compound, theory, remark, Young's modulus [GPa]
amorphous Ba40.2Al9.4O42.3N8.1, ML-r2SCAN+rVV10, a learned potential made the glass, 43.6
amorphous W27As27Sb29Te17, ML-r2SCAN+rVV10, a learned potential made the glass, 52.5
amorphous Li37S43Te20, ML-r2SCAN+rVV10, a learned potential made the glass, 28.6
amorphous Si31.3Mg5.5O53N10.1, ML-r2SCAN+rVV10, a learned potential made the glass, 95
"amorphous silver-germanium-tellurium (58 at.% Ag, 13 at.% Ge and 29 at.% Te)", ML-r2SCAN+rVV10, a learned potential made the glass, 40.3
amorphous Si26.9Al13.2O32.3N27.5, ML-r2SCAN+rVV10, a learned potential made the glass, 169
amorphous ITZO (Zn:In:Sn = 68:25:7), ML-r2SCAN+rVV10, a learned potential made the glass, 100
amorphous Al51Hf28Si21 oxide, ML-r2SCAN+rVV10, a learned potential made the glass, 129
amorphous arsenic-selenium (58 at.% As and 42 at.% Se), ML-r2SCAN+rVV10, a learned potential made the glass, 17.2
amorphous Si28.9Ca12.4O35.8N22.9, ML-r2SCAN+rVV10, a learned potential made the glass, 110
amorphous Zr78Sb12Nb10, ML-DFT-r2SCAN, a learned potential made the glass; the modulus is about 15% above a fully relaxed glass's, 78
amorphous As19Se50Te31, ML-r2SCAN+rVV10, a learned potential made the glass, 15.9
"amorphous germanium-tellurium-selenium (42 at.% Ge, 34 at.% Te and 24 at.% Se)", ML-r2SCAN+rVV10, a learned potential made the glass, 24.4
"amorphous titanium-silicon-hydrogen (63 at.% Ti, 27 at.% Si and 10 at.% H, 2.901 g/cm3)", ML-r2SCAN+rVV10, a learned potential made the glass, 195
amorphous Si25.64Mg8.79B1.47Y0.73O63.37, ML-r2SCAN+rVV10, a learned potential made the glass, 74
amorphous Ga24.5Ta7.9Ti3.6O63.9, ML-r2SCAN+rVV10, a learned potential made the glass, 100